Estimates for ideal, clean interfaces

At the ML-predicted r2SCAN+rVV10 level, RbN3(112) (I4/mcm) on top of MoSe2(0001) (P63/mmc) shows a work of separation of 0.23 J/m².